Estimates for ideal, clean interfaces

Q: What does ML-predicted r²SCAN+rVV10 give for the B2 NdCd (100)/rhombohedral perovskite LaCuO3 (01-12) interface?
A: The work of separation is 6.34 J/m².

Q: What does ML-predicted r²SCAN+rVV10 give for the delafossite PtCoO2 (01-12)/tetragonal CuGaSe2 (110) interface (remark: this method failed a lab check: work of separation)?
A: The work of separation is 0.78 J/m².

Task: estimate the ML-predicted r²SCAN+rVV10 result for Ibam SiSe2(010) on Pm-3m Mg3NF3(100).
Answer: work of separation 0.34 J/m²

Task: estimate the ML-predicted r²SCAN+rVV10 result for P-3m1 Pr2O2Se(01-11) on P4mm PbTiO3(100).
Answer: work of separation 1.52 J/m²

Task: estimate the ML-predicted r²SCAN+rVV10 result for the 3C-Ag (111)/hexagonal Ta5N6 (0001) interface.
Answer: work of separation 2.13 J/m²

Q: What does ML-predicted r²SCAN+rVV10 give for P213 PdGa(111) on Pnma MoGe2(100)?
A: The work of separation is 2.91 J/m².

Q: What does ML-predicted r²SCAN+rVV10 give for the cubic PtAl (100)/cubic SrTiO3 (100) interface (remark: this method failed a lab check: work of separation)?
A: The work of separation is 1.31 J/m².

Task: estimate the ML-predicted r²SCAN+rVV10 result for the hexagonal BaNiO3 (11-20)/trirutile MgSb2O6 (001) interface.
Answer: work of separation 1.79 J/m²

Task: estimate the ML-predicted r²SCAN+rVV10 result for Sr(001) on Re-ended ReB2(0001) (rhenium diboride structure) (remark: this method has passed no lab check, and failed one on pairs that react).
Answer: work of separation 1.91 J/m²

Task: estimate the ML-predicted r²SCAN+rVV10 result for the cubic MgAg (111)/hexagonal Sc2O2S (0001) interface (remark: this method failed a lab check: work of separation).
Answer: work of separation 0.82 J/m²

Q: What does ML-predicted r²SCAN+rVV10 give for the body-centered cubic Na (100)/hexagonal close-packed Os (0001) interface?
A: The work of separation is 1.7 J/m².

Q: What does ML-predicted r²SCAN+rVV10 give for the cubic FeCo (110)/hexagonal InGaO3 (0001) interface (remark: this method failed a lab check: work of separation)?
A: The work of separation is 2.19 J/m².

Task: estimate the ML-predicted r²SCAN+rVV10 result for KBr (110) (rock salt structure) with a W (110) overlayer (remark: this method failed a lab check: a work of adhesion's change between two substrates).
Answer: work of separation 0.58 J/m²

Task: estimate the ML-predicted r²SCAN+rVV10 result for the bct In (110)/tetragonal InGaAs2 (112) [zincblende (110)] interface (remark: this method failed a lab check: work of separation).
Answer: work of separation 0.83 J/m²

Task: estimate the ML-predicted r²SCAN+rVV10 result for the cubic RuAl (110)/cubic NdSe (100) interface.
Answer: work of separation 2.37 J/m²

Q: What does ML-predicted r²SCAN+rVV10 give for the cubic Fe3O4 (100)/tetragonal ZrAl3 (001) interface?
A: The work of separation is 2.68 J/m².

Task: estimate the ML-predicted r²SCAN+rVV10 result for the TiSi2 (021) (Cmcm)/B1 HoAs (100) interface.
Answer: work of separation 1.32 J/m²

Q: What does ML-predicted r²SCAN+rVV10 give for Im-3m Li(100) on P4/mbm YB4(001)?
A: The work of separation is 3.19 J/m².

Task: estimate the ML-predicted r²SCAN+rVV10 result for I41/a CaMoO4(112) on Ibam Ba2ZnSb2(010).
Answer: work of separation 0.79 J/m²

Q: What does ML-predicted r²SCAN+rVV10 give for the hexagonal MoTe2 (0001)/rhombohedral NaScO2 (10-14) interface?
A: The work of separation is 0.36 J/m².

Task: estimate the ML-predicted r²SCAN+rVV10 result for F-43m CdSe(100) on Pm-3m SrZrO3(100).
Answer: work of separation 1.04 J/m²

Task: estimate the ML-predicted r²SCAN+rVV10 result for the tetragonal Nb5Se4 (110)/orthorhombic BaI2 (101) interface (remark: this method failed a lab check: work of separation).
Answer: work of separation 0.59 J/m²

Task: estimate the ML-predicted r²SCAN+rVV10 result for the fcc Cu (100)/cubic C (100) interface (remark: this method failed a lab check: work of separation).
Answer: work of separation 3.36 J/m²

Q: What does ML-predicted r²SCAN+rVV10 give for the face-centered cubic Pd (111)/hexagonal BaAg5 (0001) interface?
A: The work of separation is 3 J/m².

Q: What does ML-predicted r²SCAN+rVV10 give for the body-centered cubic Na (110)/rhombohedral CuRhO2 (01-12) interface (remark: this method failed a lab check: work of separation)?
A: The work of separation is 1.35 J/m².

Q: What does ML-predicted r²SCAN+rVV10 give for the rhombohedral CaCN2 (11-20)/tetragonal AlGaAs2 (100) [zincblende (110)] interface?
A: The work of separation is 1.17 J/m².

Q: What does ML-predicted r²SCAN+rVV10 give for the tetragonal FePt (001)/cubic LaMg2 (100) interface?
A: The work of separation is 3.5 J/m².

Q: What does ML-predicted r²SCAN+rVV10 give for the trigonal PtS2 (0001)/orthorhombic Cd2GeAs4 (100) interface?
A: The work of separation is 0.45 J/m².

Task: estimate the ML-predicted r²SCAN+rVV10 result for the trigonal ZrTe2 (0001)/rhombohedral Tl2O (0001) interface (remark: this method failed a lab check: work of separation).
Answer: work of separation 0.33 J/m²

Q: What does ML-predicted r²SCAN+rVV10 give for the Cu3Au-type HfIr3 (100)/hexagonal Mg (0001) interface?
A: The work of separation is 4.12 J/m².

Task: estimate the ML-predicted r²SCAN+rVV10 result for the tetragonal TiH2 (101)/InSe (0001) (P63/mmc) interface (remark: this method failed a lab check: work of separation).
Answer: work of separation 0.3 J/m²

Task: estimate the ML-predicted r²SCAN+rVV10 result for Cmcm YGe(010) on P63/mmc V2AlC(10-10).
Answer: work of separation 1.87 J/m²